Source of all values: a machine-learned model estimating the named method's output, not calculations or measurements. Some random noise has been added.

ML-r2SCAN meta-GGA interface segregation energy (lowest-energy interface site minus semiconductor bulk site) for the fluorine interstitial at the interface of Ge(001) with an overlayer of Ni2Ge (Co2Si type) (remark: an idealized interface): -0.80 eV.
For the relaxed work of adhesion for the Al(111)/LiF(001) junction incorporating nitrogen at 4.6 atoms per nm² (remark: not checked against measurements), the ML-r2SCAN meta-GGA value is 0.3 J m-2.
With exchange and correlation described by ML-HSE06 hybrid DFT, the binding energy (positive if they attract) (between neutral defects) for the vacancy-Fe pair (Vac_Si–Fe_i) in zinc blende Si0.5Ge0.5 (an ordered alloy) is 2.99 eV.
In ML-r2SCAN meta-GGA, the dopant segregation energy (best interface site relative to the semiconductor interior, negative if the interface is preferred) associated with substitutional magnesium on the Si site at the interface that Si(110) forms with Gd3Si5 (remark: an idealized interface) is -3.0 eV.
The table lists the ML-HSE06 hybrid DFT pair binding energy (positive if bound) for neutral defects for an Au–Ti defect pair (Au_Si–Ti_i) in silicon as 1.9 eV.
For the film-substrate work of separation (including relaxation, with the impurity remaining on the surface where it is more stable) of the TiN(001)-on-VB(101) interface carrying 13.3 atoms/nm² of hydrogen (remark: not checked against measurements), ML-r2SCAN meta-GGA yields about 0.4 J m-2.
This section concerns the interface between Au(111) and B-ended W2B(001) containing 7.6 atoms/nm² of aluminum (remark: not checked against measurements), whose work of adhesion (energy per area to part the interface into relaxed surfaces, leaving the impurity where the energy is lower) in ML-r2SCAN meta-GGA is 2.4 J m-2.
Applied to the La–Ca complex (La_Si–Ca_Si) in Si-I, ML-HSE06 hybrid DFT gives the binding energy (positive if they attract) (between neutral defects) as 2.7 eV.
For an interstitial sodium atom where Ga meets Si(111) (remark: an idealized interface), we find the ML-r2SCAN meta-GGA interface segregation energy to be -1.9 eV.
Within ML-HSE06 hybrid DFT, the complex binding energy (neutral pair from neutral constituents, isolated defects minus complex) for a pair made of a Br substitutional on S and an Y substitutional on W in tungstenite (WS₂) (P6₃/mmc, hexagonal) comes to about 1.76 eV.
Estimated interstitial binding energy (relative to the existing neutral cluster and a distant neutral interstitial, positive if bound) for an interstitial platinum atom attached to the vacancy-centred Bi4V cluster in Si (ML-HSE06 hybrid DFT): 0.74 eV.
ML-r2SCAN meta-GGA predicts the interfacial segregation energy (energy at the preferred interface site, taking the semiconductor interior as zero) for the Mn_i defect at the plane of contact between LaSn3 and Si(110) (remark: an idealized interface) to be -2.13 eV.
Density functional theory with ML-HSE06 hybrid DFT puts the pairing energy for neutral defects (energy released on pairing) for Fe_Ge–Al_Ge in zincblende SiGe (F-43m, ordered arrangement of the alloy atoms) at about 0.3 eV.
For ErAu on SiGe(110) with an extra palladium atom between lattice sites at the interface (remark: an idealized interface), we find the ML-r2SCAN meta-GGA segregation energy to be -2.36 eV.
Here the interface segregation energy for a single niobium interstitial at the junction of Ni2Ge (Co2Si type) and Si(110) (remark: an idealized interface) is given by ML-r2SCAN meta-GGA as about -2.4 eV.
With ML-r²SCAN+rVV10, the impurity-modified work of separation for NiAl(110) in contact with WSi-ended W5Si3(110) across an interface containing 13.4 nitrogen atoms per square nanometre (remark: this method has passed no lab check, and failed one on pairs that react) is 1.8 J m-2.
